Predictions of a model fitted to DFT

| Formula | Symmetry | Case | Method | Remark | Result |
|---|---|---|---|---|---|
| CaSiO3 (monocalcium silicate) | P-1, no. 2 | Ca vacancy, growth conditions giving the lowest defect formation energy | ML-r2SCAN with HSE06 band edges | further charges may be stable | ΔH_f (E_F = E_VBM + E_g/2) 1.15 eV |
| Ba2PdAl2 | Immm | (100) surface | ML-RPBE | - | H adsorption energy (RPBE) -0.38 eV |
| ordered Sr0.5Ca0.5Si0.5Ge0.5N2 | P2_12_12_1, no. 19 | Ge-on-N antisite defect | ML-DD-RSH-CAM | further charges may be stable | transition level ε(0/1−) measured from the VBM 2.73 eV |
| non-crystalline Ta23.68Ba7.36Bi0.96O68 | - | - | ML-r2SCAN+rVV10 | a learned potential made the glass | per-atom formation energy -3.11 eV per atom |
| NiTiF6 (nickel titanium fluoride) | Fm-3m, no. 225 | - | ML-r2SCAN+U | - | effective hole mass 11.3 m0 |
| BaGa2O4 | C2 | (40-1) surface, from the bulk band edges | ML-r2SCAN+rVV10 | - | valence band maximum below the vacuum level 6.72 eV |
| Ca2PbSnTe4 (calcium lead tin telluride) | P1, no. 1 | - | ML-r²SCAN | - | estimated band-gap energy 1.20 eV |
| Mo-Ir compound MoIr | P4/mmm, no. 123 | Ir–Mo exchange defect, charge: 0 | ML-r²SCAN | - | ΔE for site exchange of a nearby atom pair 1.53 eV |
| non-crystalline In18.2Ti18.2O63.6 | - | - | ML-r2SCAN with HSE06's shift | a learned potential made the glass; this method failed a lab check | estimated Tauc gap 3.86 eV |
| a-Ti0.8In0.2O1.9 deposited on WS2 monolayer | - | - | ML-r2SCAN with hybrid band edges | a learned potential made the glass; this method failed a lab check | conduction band discontinuity (insulator relative to the semiconductor) 0.14 eV |
| HgCr2Se3S | Imm2, no. 44 | neutral S vacancy, S-rich | ML-r²SCAN | - | defect formation energy 2.17 eV |
| ordered BaMg0.25Zn0.75 | Pmm2, no. 25 | - | ML-r²SCAN | - | ħω_p 2.56 eV |